None of the values below was calculated or measured; each is a machine-learned estimate of what the named method would yield. Some random noise has been added.

Within ML-HSE06, the neutral complex binding energy for P substituting for O with N at a site normally held by O as its nearest neighbour in SnO2 (P42/mnm) comes to 2.37 eV.
Using ML-HSE06, we find that the neutral binding energy (referenced to the two isolated neutral defects, positive if pairing is favoured) for substitutional W on the In site as a nearest neighbour of one Ru atom in an interstitial position in zinc-blende InP is about 1.54 eV.
The predicted neutral-pair binding energy for a defect pair in ZnO (P63mc) with the Co interstitial next to an extra O atom between lattice sites, using ML-HSE06, is 3.63 eV.
Modelling Sc at an interstitial site as a nearest neighbour of the Fe interstitial in BAs (F-43m) with ML-HSE06, one finds that the binding energy (energy released when two neutral defects form a neutral pair) is 1.1 eV.
Within the ML-HSE06 approximation, the binding energy (separated minus paired, all defects neutral) for a defect pair in Cu2O with one H atom in place of a host O atom next to H at a site normally held by O takes the value about 0.3 eV.
For the nearest-neighbour configuration of interstitial C and substitutional F on the O site in In2O3, the defect-pair binding energy (all species neutral, positive for attraction) expected from ML-HSE06 is 0.4 eV.
Going by ML-HSE06, the defect-pair binding energy (all species neutral, positive for attraction) for an extra vanadium atom between lattice sites directly beside As substituting for Si in orthorhombic Si2N2O should be 3.6 eV.
Within ML-HSE06, the binding energy (drop in energy from two distant neutral defects to one neutral pair) for interstitial H adjacent to the Te-on-S substitution in WS2 (P63/mmc) comes to 0.1 eV.
If you need the pair dissociation energy (energy needed to split the neutral pair into isolated neutral defects) for the first-neighbour pair formed by one O atom in place of a host Te atom and Mo occupying one Cd site in zinc-blende CdTe, ML-HSE06 gives about 1.2 eV.
The pair binding strength (energy by which the neutral pair lies below its separate neutral constituents) for the Co-on-W substitution in the first coordination shell of interstitial Ta in bulk 2H-WS2, according to ML-HSE06, is 5.0 eV.
For a system consisting of Te at a site normally held by O as a nearest neighbour of Cl at an interstitial site in HfSiO4 (I41/amd), the ML-HSE06 pair dissociation energy (energy needed to split the neutral pair into isolated neutral defects) is 2.0 eV.
ML-HSE06 | Sr substituting for Zn next to an interstitial Sc atom in zinc-blende ZnSe | neutral-state binding energy | about 0.8 eV
For the defect-defect binding energy of the Se-on-O substitution paired with an interstitial vanadium atom at nearest-neighbour distance in Al2O3 (R-3c) (remark: all defects neutral), ML-HSE06 yields -0.32 eV.
